Surrogate-model predictions (not first-principles results).

With ML-r²SCAN, we obtain for Al3V6Fe10Si7Ge3 (P3m1) an E_form of -0.3 eV atom⁻¹.

Calculations on Ba2Co2Sn (P-6) with ML-r²SCAN yield an E_form of -0.1 eV atom⁻¹.

With ML-r²SCAN+U, we obtain for Cu3SnTa3Se11 (P-4m2) an E_form of -0.6 eV atom⁻¹.

With ML-r²SCAN+U, we obtain for CaAgBiF6 (Cc) an E_form of -2.8 eV atom⁻¹.